## rhombohedral MgGa2TiO6 in R3
ML-DFT (r2SCAN) results
effective mass of a hole (m*h): 3.2 mₑ

## C12H12I3N2Sb in P-1
ML-r2SCAN+rVV10 results
effective mass of a hole (m*h): 4 mₑ

## tetragonal RbBa2Nb3O10 in P4/mmm
ML-DFT (r2SCAN) results
effective mass of a hole (m*h): 2.9 mₑ

## monoclinic Cs2MgAs2O7 in C2/c
ML-DFT (r2SCAN) results
effective mass of a hole (m*h): 8 mₑ

## monoclinic Ba2HfSe4 in P2_1/m
ML-r2SCAN+rVV10 results
effective mass of a hole (m*h): 1.1 mₑ

## monoclinic CaCuMgF6 in C2/c
ML-r2SCAN+U results
effective mass of a hole (m*h): 30 mₑ

## triclinic W2CoZrO6 in P-1
ML-r2SCAN+U results
effective mass of a hole (m*h): 6 mₑ

## monoclinic HfMg3CuO6 in C2/m
ML-DFT (r2SCAN) results
effective mass of a hole (m*h): 7 mₑ

## monoclinic RbAgP2O6 in P2_1/c
ML-DFT (r2SCAN) results
effective mass of a hole (m*h): 16 mₑ

## monoclinic Ce7ZnPdCl14O10 in C2
ML-r2SCAN+rVV10 results
effective mass of a hole (m*h): 5 mₑ

## Bi12Ta3WO28 in P1
ML-DFT (r2SCAN) results
effective mass of a hole (m*h): 16 mₑ

## SrCuSbS3 in Pmn21
ML-r2SCAN+rVV10 results
effective mass of a hole (m*h): 2.0 mₑ